| Crystal | Symmetry | Case | Method | Remark | Result |
|---|---|---|---|---|---|
| MgTaCl$_7$ | P2$_1$/m | - | ML-DFT (r2SCAN) | - | κ$_{min}$ 0.37 W/m-K |
| Y$_3$TaO$_7$ | Amm2 | temp. 300 K | ML-DFT (r2SCAN) | - | median phonon group velocity (heat-carrying modes) 3.1 km/s |
| RbInSe$_2$ | C2/c | - | ML-r2SCAN+rVV10 | - | m*$_{DOS}$,h 3.2 m0 |
| C$_{16}$H$_{12}$BrClO$_2$S | P$\bar{1}$ | - | ML-r2SCAN+rVV10 shifted to the HSE06 gap | - | estimated absorption onset energy minus bandgap 0.05 eV |
| La8Cu7AuSe16 | P-1 | interstitial Cu | ML-r2SCAN, against HSE06's band edges | - | energy separation between the deepest defect level and the nearest band edge 0.32 eV |
| Rb$_2$FeP$_4$O$_{12}$ | P$\bar{4}$3m | - | ML-r2SCAN+U shifted to the HSE06 gap | - | direct absorption onset at α = 1 μm⁻¹ 5.7 eV |
| SrPO$_3$ | Cc | - | ML-r2SCAN shifted to the HSE06 gap | - | ideal PCE at 0.5 μm absorber thickness (direct transitions only) 0 % |
| HoFePd$_6$ | Fm$\bar{3}$m | - | ML-DFT (r2SCAN) | 4f moments left out | energy change from FM to the most stable non-FM ordering 11 meV per magnetic atom |
| KGa(CS$_3$)$_2$ | R$\bar{3}$ | - | ML-DFT (r2SCAN) | - | energy separation between the two lowest conduction bands 0.7 eV |
| Cu$_3$C | I4/mmm | - | ML-DFT (r2SCAN) | - | maximum phonon frequency 967 cm^-1 |
| SrLaSb | I4/mmm | - | ML-r2SCAN+rVV10 | - | formation energy with SOC -1.1 eV per atom |
| TiFe$_3$Zn$_4$ | P4/mmm | - | ML-DFT (r2SCAN) | - | normalized volume derivative of the magnetic moment, (V/M)(dM/dV) 0.9 |